Cu2RhO2F (P21/m)
functional: ML-r²SCAN+U shifted to the HSE06 gap
long-wavelength limit of the optical refractive index n∞: 2.76

Ir2Se (Pnma)
functional: ML-r2SCAN
constant-volume specific heat (Cv, 298 K): 0.153 J g⁻¹ K⁻¹

Rb3Ta(O2)4 (I-42m)
functional: ML-r2SCAN
n_max − n_min: 0.030

ScIr4In6 (I-42m)
functional: ML-r2SCAN
second-order elastic constant C11: 175 GPa

PrRh2B2N (I4/mmm)
functional: ML-r2SCAN
second-order elastic constant C33: 355 GPa

CrP3Pd2O8 (P21), 300 K
functional: ML-r2SCAN
phononic thermal diffusivity: 2.38 mm²/s

MoNi2Pd6 (C2/m)
functional: ML-r2SCAN
bulk resistivity × electron mean free path: 14.1 ×10⁻¹⁶ Ω m²

NaAlPbSe4 (I-4)
functional: ML-r²SCAN+rVV10
density: 4.62 g/cc

ZrSc6Si6 (P6/mmm)
functional: ML-r2SCAN
universal anisotropic index: 0.114

RhIn4Au3 (I4/mmm)
functional: ML-r2SCAN
second-order elastic constant C13: 93 GPa

Lu3Ni20P6 (Fm-3m)
functional: ML-r2SCAN
vib. free energy (200 K): 21.2 meV atom⁻¹

Nd4Eu2Mo6O21 (Fd-3m), neutral O vacancy
functional: ML-r2SCAN
remark: 4f moments left out
net magnetic moment of the vacancy supercell relative to the pristine supercell: 1.873 μ_B

PbSc3Te6 (C2/m)
functional: ML-r2SCAN
transverse elastic wave velocity vt: 1.66 km s⁻¹

Gd9Zn6Bi3S4Cl12O30 (P212121)
functional: ML-r²SCAN+rVV10
energy of the next same-spin conduction band above the lowest conduction band: 0.01 eV

TlYPdS4 (P21)
functional: ML-r²SCAN+rVV10 shifted to the HSE06 gap
direct absorption coefficient at 589 nm: 7.5 per μm

RhB5O8(OH)2 (C2), 300 K
functional: ML-r2SCAN
frequency at 90% cumulative lattice thermal conductivity: 311 cm⁻¹